All values below are estimates from a machine-learned model of what the named method would give, not calculations or measurements. Some random noise has been added.

System: Cd(0001) deposited over 2.5e14 H atoms per square centimetre on CoSi(110) (FeSi structure) (remark: not checked against measurements); functional: estimated r2SCAN; interfacial work of separation: 1.2 J/m².
For the interfacial work of separation for CuAu(101) deposited over S at a dose of 6.4e14 cm^-2 on Zr-ended ZrB2(0001) (aluminium diboride structure) (remark: this method has passed no lab check, and failed one on pairs that react), the estimated r2SCAN+rVV10 value is 1.07 J/m².
The short answer is that the estimated r2SCAN work of separation (relaxed, with the impurity staying on whichever surface gives the lower energy) for a film of Ru(0001) on rutile-type TiO2(110) with F at 13.1 atoms per nm² at the interface (remark: not checked against measurements) is about 0.1 J/m2.
Checked the estimated r2SCAN+rVV10 relaxed work of separation (impurity left on the energetically preferred surface) for Au(001)/Al-ended Nb2AlC(0001) (211 MAX structure) with F at a dose of 5.0e14 cm^-2 between film and substrate (remark: this method has passed no lab check, and failed one on pairs that react) and got about 2.2 J/m2.
The estimated r2SCAN+rVV10 number for the relaxed interfacial work of separation of an interface holding 3.8 atoms of C per square nanometre between Ir(111) and Fe2P-type Pd2Si(11-21) (remark: this method has passed no lab check, and failed one on pairs that react) is 3.0 J/m².
If you need the work of separation after relaxation for a layer of Re(0001) on a substrate of tugarinovite-type MoO2(-101) with B impurities at 3.7e14 cm⁻² sandwiched between them (remark: not checked against measurements), estimated r2SCAN gives about 2.1 J/m².
The value we adopt for the estimated r2SCAN relaxed separation work of an interface holding 1.2e15 atoms/cm² of S between Cu(001) and rock salt-type TiN(001) (remark: not checked against measurements) is 0.98 J/m².
Estimated r2SCAN+rVV10 puts the impurity-modified work of separation for the Sb(0001)/W2C(111) (ζ-Fe2N structure) interface after the addition of 8.2 S atoms per square nanometre (remark: this method has passed no lab check, and failed one on pairs that react) at 0.3 J/m².
Turning to a layer of Cu(111) on a substrate of Ta3N5(011) (pseudobrookite structure) with O at a coverage of 0.39 ML sandwiched between them (remark: this method failed its lab check), the estimated r2SCAN+rVV10 impurity-modified work of separation amounts to 1.73 J/m².
Applied to rutile-type ZnF2(110) coated with CuAu(101), with F at 2/3 monolayer coverage at the boundary (remark: not checked against measurements), estimated r2SCAN gives the relaxed separation work (lower of the values for leaving the impurity on the film or on the substrate) as about 0.4 J/m².
Here the relaxed work of separation (cost per unit area of detaching the film, with the impurity on the more favourable face) for a layer of CuZn(110) on a substrate of molybdenum disilicide-type WSi2(001) with B at an areal density of 9.7 nm^-2 sandwiched between them (remark: not checked against measurements) is given by estimated r2SCAN as 1.8 J/m².
